Estimates, from a fitted model

For each compound: ML-estimated characteristic Debye temperature [kelvin]; ML-estimated enthalpy of formation from the elements [eV/atom]; ML-estimated Young's modulus [GPa]
SrB2P2: 470, -0.66, 127
BaOs2As2: 251, -0.45, 118
Y2SiGe5Ir6: 283, -0.72, 193
TiH4C4O10: 354, -1.41, 35.5
InPd2Sn: 194, -0.59, 80
MnCdInSi: 251, -0.07, 93
NbAl0.94Rh1.06: 349, -0.67, 216
SrAlAu2: 190, -0.66, 71